Source of all values: a machine-learned model estimating the named method's output, not calculations or measurements. Some random noise has been added.

System: a single Hf interstitial immediately neighbouring a single Cr atom replacing Ge in SiGe (F-43m); functional: ML-predicted HSE06; binding energy (drop in energy from two distant neutral defects to one neutral pair): 2.5 eV.
In this work, the defect-pair binding energy for one Na atom in an interstitial position and a single Pt interstitial side by side in bulk 2H-MoS2 (remark: all defects neutral) at the ML-predicted HSE06 level is 0.4 eV.
Evaluating the pair dissociation energy (energy needed to split the neutral pair into isolated neutral defects) for a single Zr interstitial with one vanadium atom in place of a host Si atom as its nearest neighbour in silicon with ML-predicted HSE06 gives 1.9 eV.
For the bulk-to-interface transfer energy (dopant energy at the best interface site minus that in the semiconductor) for the Sn_Si substitutional defect at the boundary between SiGe(110) and a film of Cr (bcc) (remark: an idealized interface), the ML-predicted r2SCAN value is 0.0 eV.
Going by ML-predicted HSE06, the pair stabilization energy (energy saved by combining two neutral defects into a neutral complex) for a single Au atom replacing Mo adjacent to one Hf atom adsorbed on the sheet in monolayer MoSe2 should be 4.6 eV.
The pair binding energy obtained with ML-predicted HSE06 for germanium containing a single N interstitial and the Cl interstitial as nearest neighbours (remark: all defects neutral) is about 0.87 eV.
Turning to germanium containing a single Zn interstitial attached to the PV complex (remark: all defects neutral), the ML-predicted HSE06 interstitial-to-cluster binding energy amounts to about 4.59 eV.
ML-predicted HSE06 predicts the binding energy for the nearest-neighbour configuration of a single Cu atom replacing Si and substitutional Mn on the Si site in silicon (remark: all defects neutral) to be 0.68 eV.
